A fitted model's guesses for materials that may not exist (not calculations):

When a (11-24)-oriented surface of Cs2NaSb [P63/mmc, No. 194] is calculated with ML-r²SCAN+rVV10, the surface energy is 0.29 J m-2.
When the In0.8125Al0.1875As/Al0.125Ga0.875Sb heterojunction on AlSb(001) is calculated with ML-HSE06 with spin–orbit coupling (remark: this method failed a lab check), the CBO (Al0.125Ga0.875Sb relative to In0.8125Al0.1875As) is 0.69 eV.
We ran ML-DFT-r2SCAN on Fr3B6H12S4Br [P63mc] and found that its predicted Eg is 5.23 eV.
When amorphous nickel-niobium-zinc (73 at.% Ni, 21 at.% Nb and 6 at.% Zn) is calculated with ML-DFT-r2SCAN (remark: a learned potential made the glass), the gravimetric density is 9.00 g cm⁻³.